Estimates, from a fitted model

ML-estimated Debye temperature θ_D [K]
Bi4Te3La3 is 190
hexagonal Ti₂.₈₈Zr₀.₁₂GeC₂ (P6₃/mmc) is 714
Si₀.₉₂P₀.₀₈ is 578
Zn₀.₇Hg₀.₃Te is 188
InGdSn₂ is 192
HfPd2 is 234
Eu₁₀Si₃Pt₇ is 175
NdN₂ is 404
MnAl2As2 is 324
Cs₁₃La is 43.3
TlZn₂InSe₄ is 188
EuSiHgSe4 is 177
Ce₂Ge₉Pd₃ is 264
BaCu₂Sn₀.₉Ge₀.₁Se₄ is 217
Ca₀.₅₃Sr₀.₄₇Pd₃P is 225
MoPtSi is 360